Keep in mind that the ML-estimated formation energy of Sc5Ge3 is -1.0 eV/atom.